Surrogate-model predictions

formula; symmetry; system; method; result
2H-MoS2; P63/mmc; Na on Mo's site next to a vacancy of Mo; surrogate DFT-HSE06; complex binding energy (energy cost of separating the pair) for neutral pair from neutral constituents 2.46 eV
HfZrO4 (HZO); #7; defect pair of a substitutional Fe impurity at the Zr site and a substitutional P impurity at the Hf site, ordered alloy; ML-estimated DFT-HSE06; complex binding energy (energy cost of separating the pair) for Fe_Zr^{2-} + P_Hf^{+} ⇌ (Fe_Zr-P_Hf)^{-} 0.64 eV
2H-WS2; P63/mmc; Mg on W's site next to O on S's site; ML-predicted DFT-HSE06; complex binding energy (energy cost of separating the pair) for Mg_W^{2-} + O_S^{0} ⇌ (Mg_W-O_S)^{2-} 0.67 eV
monoclinic gallium oxide; -; defect pair of a substitutional Ge impurity at the Ga site and C in an interstitial position; estimated DFT-HSE06; complex binding energy (energy cost of separating the pair) for EF = Ev + Eg/2 -0.68 eV
alpha-quartz SiO2; P3221; Al on Si's site next to a vacancy of Si; surrogate DFT-HSE06; complex binding energy (energy cost of separating the pair) for EF = Ev + Eg/2 0.98 eV
zinc-blende SiGe; F-43m; B on Ge's site next to P on Si's site, an ordered alloy; estimated DFT-HSE06; complex binding energy (energy cost of separating the pair) for EF = Ev + Eg/2 0.23 eV
CuAu-I ordered InGaAs2; #115; defect pair of a substitutional Cl impurity at the As site and a substitutional La impurity at the In site, ordered alloy; ML-predicted DFT-HSE06; complex binding energy (energy cost of separating the pair) for p-type limit, EF = Ev 0.33 eV
diamond cubic silicon; -; Ti–vacancy pair; ML-predicted DFT-HSE06; complex binding energy (energy cost of separating the pair) for Ti_Si^{0} + V_Si^{2-} ⇌ (Ti_Si-V_Si)^{2-} 1.43 eV